Crystal, Method, Remark, Estimated Tauc optical gap [eV]
"amorphous arsenic-tellurium-selenium (17 at.% As, 52 at.% Te and 31 at.% Se)", ML-r²SCAN with HSE06's shift, a learned potential made the glass; this method failed a lab check, 0.7
amorphous Si63Mg26B8Zr3 oxide, ML-r²SCAN with HSE06's shift, a learned potential made the glass; this method failed a lab check, 6.1
amorphous Hf64Zr28Ti8 oxide, ML-r²SCAN with HSE06's shift, a learned potential made the glass; this method failed a lab check, 4.5
amorphous Ti66Ir26Ca8 oxynitride with 18% N, ML-r²SCAN with HSE06's shift, a learned potential made the glass; this method failed a lab check, 3.3
amorphous Ge₄As₃Se₃, ML-r²SCAN with HSE06's shift, a learned potential made the glass; this method failed a lab check, 0.7
amorphous Al36Y33Hf31 oxynitride with 43% N, ML-r²SCAN with HSE06's shift, a learned potential made the glass; this method failed a lab check, 3.7
amorphous Al-Y-Si-O (cation ratio Al:Y:Si = 53:29:18), ML-r²SCAN with HSE06's shift, a learned potential made the glass; this method failed a lab check, 6.0
amorphous Nb-doped Lu₂O₃ (8 cation % Nb), ML-r²SCAN with HSE06's shift, a learned potential made the glass; this method failed a lab check, 4.5
amorphous Si₃₃.₁Sr₇.₈O₂₉.₆N₂₉.₆, ML-r²SCAN with HSE06's shift, a learned potential made the glass; this method failed a lab check, 5.0
amorphous Hf-Ti-Zn-O (cation ratio Hf:Ti:Zn = 68:18:14), ML-r²SCAN with HSE06's shift, a learned potential made the glass; this method failed a lab check, 4.3
amorphous Ge34In7Te25Se34, ML-r²SCAN with HSE06's shift, a learned potential made the glass; this method failed a lab check, 0.8
amorphous Si49Zr38Y13 oxynitride with 50% N, ML-r²SCAN with HSE06's shift, a learned potential made the glass; this method failed a lab check, 3.6
amorphous Nb94P6 oxide, ML-r²SCAN with HSE06's shift, a learned potential made the glass; this method failed a lab check, 4.1
amorphous La/Sr-doped Al₂O₃ (10 cation % La and 8 cation % Sr), ML-r²SCAN with HSE06's shift, a learned potential made the glass; this method failed a lab check, 6.1
amorphous Ti69Si22Ni9 oxide, ML-r²SCAN with HSE06's shift, a learned potential made the glass; this method failed a lab check, 4.1
amorphous Hf₂₁.₄Al₁₀.₇Zr₇.₅O₃₃.₂N₂₇.₂, ML-r²SCAN with HSE06's shift, a learned potential made the glass; this method failed a lab check, 3.4
amorphous Te₃₂.₇Li₁₀.₃O₂₉.₆N₂₇.₃, ML-r²SCAN with HSE06's shift, a learned potential made the glass; this method failed a lab check, 2.6
amorphous As42Ti15Se43, ML-r²SCAN with HSE06's shift, a learned potential made the glass; this method failed a lab check, 1.3
amorphous Ge51Sc26Se23, ML-r²SCAN with HSE06's shift, a learned potential made the glass; this method failed a lab check, 1.3
amorphous Li-Ta-O (cation ratio Li:Ta = 72:28), ML-r²SCAN with HSE06's shift, a learned potential made the glass; this method failed a lab check, 5.0
"amorphous indium-germanium-selenium (7 at.% In, 5 at.% Ge and 88 at.% Se)", ML-r²SCAN with HSE06's shift, a learned potential made the glass; this method failed a lab check, 1.4
amorphous Y43Zr22Hf18Al17 oxide, ML-r²SCAN with HSE06's shift, a learned potential made the glass; this method failed a lab check, 5.4
amorphous Si-Ge-Bi-O (cation ratio Si:Ge:Bi = 59:21:20), ML-r²SCAN with HSE06's shift, a learned potential made the glass; this method failed a lab check, 5.0
amorphous Al/La-doped ZrO₂ (12 cation % Al and 8 cation % La), ML-r²SCAN with HSE06's shift, a learned potential made the glass; this method failed a lab check, 5.2